Zn4Al4Sr3 (I-43m, No. 217) by ML-r2SCAN -> bulk modulus 50.0 GPa
TaSe (Pm-3m), (100) surface by ML-RPBE -> adsorption energy of H by RPBE -0.44 eV
AgTeO4 (P21/c, No. 14), for T = 300 K by ML-r2SCAN -> isotopically pure lattice thermal conductivity 14.7 W/(m K)
(101) W2Cr3Si3C surface (P1, No. 1) by ML-r2SCAN+rVV10 -> work function 4.67 eV
NbInZn2N4 (Pm, No. 6) by ML-r2SCAN -> formation energy -0.41 eV/atom
YbKGeO4 (Pnma, No. 62) by ML-r2SCAN -> mean electron effective mass 36 m_e
(010) Bi4Fe4Na3S13 surface (Pmc21, No. 26) by ML-r2SCAN+rVV10 -> surface energy 0.47 J/m2
OsFeNa2O6 (C2/m, No. 12) by ML-r2SCAN -> predicted band gap 0.00 eV
melt-quenched amorphous Fe–Ta–B (61 at.% Fe, 10 at.% Ta and 29 at.% B) by ML-r2SCAN (remark: a learned potential made the glass) -> density 8.78 g/cm³
PTiTe2 (P-3m1, No. 164) by ML-r2SCAN, quasi-harmonic to first order -> mean linear thermal expansion at 300 K by r2SCAN 17.9 10⁻⁶/K
glassy Ge–As (74 at.% Ge and 26 at.% As) by ML-r2SCAN (remark: a learned potential made the glass) -> static dielectric constant 22.6
ordered Al0.5In0.5Zn2 (F-43m, No. 216) by ML-r2SCAN -> plasma frequency 9.35 eV
Al3Ti4La2O15 (Pnma, No. 62) by ML-HSE06 -> electronic permittivity 5.05
CrNbO4 (chromium niobate) (P21, No. 4) by ML-r2SCAN+U -> hole mass 5.4 m_e
ErSb on Si(110), with segregated Zn by ML-r2SCAN with HSE06 band edges (remark: this method failed a lab check; 4f levels left out) -> electron barrier 0.55 eV
SiS2 (silicon disulfide) (P21/c, No. 14), P substituting for Si by ML-r2SCAN+rVV10 with HSE06 band edges (remark: further charges may be stable) -> transition level above valence band (+1/0) 2.49 eV